Surrogate-model predictions

We ran ML-estimated DFT-HSE06 on Be on Al's site next to Cl on O's site in α-Al2O3 (R-3c) (remark: shallow levels aren't counted) and found that its transition level below conduction band (+3/+2) is 8.07 eV.